K<sub>2</sub>ZnSi<sub>4</sub>O<sub>10</sub> [P2<sub>1</sub>2<sub>1</sub>2<sub>1</sub>] / ML-r²SCAN / formation energy: -2.74 eV/atom
SrSn4Cl10 [C2] / ML-r2SCAN+rVV10 / formation energy: -1.51 eV/atom
CuCoAuSe<sub>3</sub> [P4mm] / ML-r2SCAN+rVV10 / formation energy: -0.12 eV/atom
La6YGe7 [Imm2] / ML-r²SCAN / formation energy: -0.92 eV/atom
Hf2Zr6MnMo2N10 [Fm-3m] / ML-r²SCAN / formation energy: -1.57 eV/atom
Ti2SiN4 [Fd-3m] / ML-r²SCAN / formation energy: -1.40 eV/atom
Ca<sub>4</sub>Sc<sub>3</sub>Ir<sub>2</sub>O<sub>4</sub> [I4/mmm] / ML-r²SCAN / formation energy: -2.34 eV/atom
ZnAlNS [Pna2<sub>1</sub>] / ML-r²SCAN / formation energy: -1.14 eV/atom
NaTi<sub>3</sub>Ru<sub>3</sub>SnTe [I-4m2] / ML-r²SCAN / formation energy: -0.58 eV/atom
TlCuHfO<sub>3</sub> [Cmcm] / ML-r2SCAN+rVV10 / formation energy: -2.15 eV/atom
Y6Bi17MoO36 [P1] / ML-r²SCAN / formation energy: -1.90 eV/atom
ZrIr<sub>3</sub>Pd<sub>2</sub> [P4mm] / ML-r²SCAN / formation energy: -0.45 eV/atom
ordered Mg<sub>0.8</sub>Cd<sub>0.2</sub>Te [P6<sub>3</sub>/mmc] / ML-HSE06+D3 / formation energy: -0.84 eV/atom
platinum digermanide [P2<sub>1</sub>/c] / ML-r²SCAN / formation energy: -0.33 eV/atom
Nb<sub>4</sub>Ge<sub>4</sub>Bi<sub>2</sub>Sb<sub>5</sub>Te<sub>5</sub> [R3m] / ML-r²SCAN / formation energy: -0.25 eV/atom
NaTaNb12S33 [Pmmm] / ML-r²SCAN / formation energy: -1.05 eV/atom